Neural-network predictions for known or invented materials (not simulated directly).

Ti3Ga2Si3Se6S9 (Cc, no. 9)
functional: ML-r2SCAN+rVV10
transverse sound speed: 2.18 km/s